Machine-learning estimates, not calculations

When NdGa2 (0001) [P6/mmm]/CaMg2Bi2 (0001) [P-3m1] is calculated with ML-predicted r2SCAN+rVV10 (remark: this method failed a lab check: work of separation), the work of separation is 1.43 J/m².

We ran ML-predicted r2SCAN+rVV10 on Tl(0001) on B-ended NbB2(0001) (aluminium diboride structure) (remark: this method has passed no lab check, and failed one on pairs that react) and found that its work of separation is 1.52 J/m².

When V3B2 (110) [P4/mbm]/AuZn (100) [Pm-3m] is calculated with ML-predicted r2SCAN+rVV10, the work of separation is 3.88 J/m².

We ran ML-predicted r2SCAN+rVV10 on Bi2Ru2O7 (100) [Fd-3m]/Gd3NbO7 (010) [Cmcm] (remark: this method failed a lab check: work of separation) and found that its work of separation is 1.79 J/m².

We ran ML-predicted r2SCAN+rVV10 on TaP (001) [I4_1md]/TiAl (101) [P4/mmm] and found that its work of separation is 4.24 J/m².

We ran ML-predicted r2SCAN+rVV10 on TaON (100) [P2_1/c]/FeP2 (010) [Pnnm] and found that its work of separation is 2.26 J/m².

We ran ML-predicted r2SCAN+rVV10 on LaRh2 (111) [Fd-3m]/CaIn2P2 (0001) [P6_3/mmc] (remark: this method failed a lab check: work of separation) and found that its work of separation is 2.15 J/m².

When GaAs (100) [F-43m]/Cu2CdSnS4 (001) [I-42m] is calculated with ML-predicted r2SCAN+rVV10, the work of separation is 0.88 J/m².

We ran ML-predicted r2SCAN+rVV10 on SmRh (111) [Pm-3m]/TiPtGe (100) [F-43m] (remark: this method failed a lab check: work of separation) and found that its work of separation is 3.34 J/m².

When a CuAu (101) coating on YSi (010) (CrB type) is calculated with ML-predicted r2SCAN+rVV10 (remark: this method has passed no lab check, and failed one on pairs that react), the work of separation is 2.31 J/m².

When P63/mmc Ti3SiC2(0001) on Pm-3m K3AuO(110) is calculated with ML-predicted r2SCAN+rVV10 (remark: this method failed a lab check: work of separation), the work of separation is 0.74 J/m².

We ran ML-predicted r2SCAN+rVV10 on NaBr (100) [Fm-3m]/InTaO4 (110) [P2/c] and found that its work of separation is 0.39 J/m².